Machine-learning estimates (not simulated directly)

(ClO)$_2$SO$_4$ bilayer
functional: ML-r2SCAN+rVV10
remark: this method failed a lab check
W$_{sep}$: 0.168 J/m^2

bilayer V2BiSe2
functional: ML-r2SCAN+rVV10
remark: this method failed a lab check
W$_{sep}$: 0.393 J/m^2

Zr$_2$S bilayer
functional: ML-r2SCAN+rVV10
remark: this method failed a lab check
W$_{sep}$: 0.441 J/m^2

CdSeO$_3$(H$_2$O) bilayer
functional: ML-r2SCAN+rVV10
remark: this method failed a lab check
W$_{sep}$: 0.256 J/m^2

MnPS$_4$ bilayer
functional: ML-r2SCAN+rVV10
remark: this method failed a lab check
W$_{sep}$: 0.256 J/m^2

bilayer Hg2Bi2S5
functional: ML-r2SCAN+rVV10
remark: this method failed a lab check
W$_{sep}$: 0.489 J/m^2

TlTe bilayer
functional: ML-r2SCAN+rVV10
remark: this method failed a lab check
W$_{sep}$: 0.361 J/m^2

TaNiTe$_5$ bilayer
functional: ML-r2SCAN+rVV10
remark: this method failed a lab check
W$_{sep}$: 0.347 J/m^2

bilayer Sr2CuO2Br2
functional: ML-r2SCAN+rVV10
remark: this method failed a lab check
W$_{sep}$: 0.297 J/m^2

PoBr bilayer
functional: ML-r2SCAN+rVV10
remark: this method failed a lab check
W$_{sep}$: 0.246 J/m^2

Cr$_3$Se$_4$ bilayer
functional: ML-r2SCAN+rVV10
remark: this method failed a lab check
W$_{sep}$: 0.368 J/m^2

TiZrSe$_4$ bilayer
functional: ML-r2SCAN+rVV10
remark: this method failed a lab check
W$_{sep}$: 0.308 J/m^2

bilayer MoNCl3
functional: ML-r2SCAN+rVV10
remark: this method failed a lab check
W$_{sep}$: 0.161 J/m^2

GeSe$_2$ bilayer
functional: ML-r2SCAN+rVV10
remark: this method failed a lab check
W$_{sep}$: 0.262 J/m^2

CsN$_3$H$_3$O$_3$ bilayer
functional: ML-r2SCAN+rVV10
remark: this method failed a lab check
W$_{sep}$: 0.336 J/m^2

MnI$_2$ bilayer
functional: ML-r2SCAN+rVV10
remark: this method failed a lab check
W$_{sep}$: 0.198 J/m^2

Mo$_5$P$_2$Te$_4$ bilayer
functional: ML-r2SCAN+rVV10
remark: this method failed a lab check
W$_{sep}$: 0.364 J/m^2

As$_4$Te$_3$S$_3$ bilayer
functional: ML-r2SCAN+rVV10
remark: this method failed a lab check
W$_{sep}$: 0.321 J/m^2

bilayer MgTiBr6
functional: ML-r2SCAN+rVV10
remark: this method failed a lab check
W$_{sep}$: 0.209 J/m^2

ZnSO$_3$(H$_2$O) bilayer
functional: ML-r2SCAN+rVV10
remark: this method failed a lab check
W$_{sep}$: 0.365 J/m^2

bilayer Ti2GeTe4
functional: ML-r2SCAN+rVV10
remark: this method failed a lab check
W$_{sep}$: 0.344 J/m^2

ZrS bilayer
functional: ML-r2SCAN+rVV10
remark: this method failed a lab check
W$_{sep}$: 0.480 J/m^2

bilayer Nb2NiS6
functional: ML-r2SCAN+rVV10
remark: this method failed a lab check
W$_{sep}$: 0.340 J/m^2

bilayer MgBr2
functional: ML-r2SCAN+rVV10
remark: this method failed a lab check
W$_{sep}$: 0.175 J/m^2